Estimates, from a fitted model

For each compound: ML-estimated electronic dielectric constant; ML-estimated volume per atom [Å³]; ML-estimated melting point [K]; ML-estimated bulk modulus [GPa]; ML-estimated enthalpy of formation from the elements [eV per atom]
Cd5Se2O9: 3.7 14.43 1289 80 -1.26
BiTiSbO6: 5.3 12.91 1511 134 -2.10
LiVSiW3O14: 4.2 12.99 1210 73 -2.37
LaFe6P13: 20 13.75 1553 151 -0.60
Gd6Cu3HCO14: 4.4 12.41 1767 129 -2.70
Li4Ge0.7Si0.3O4: 2.7 9.57 1423 82 -2.39
HoHg2WBrO6: 4.4 16.04 1214 76 -1.93
ErScO3: 4.1 12.17 2398 177 -3.94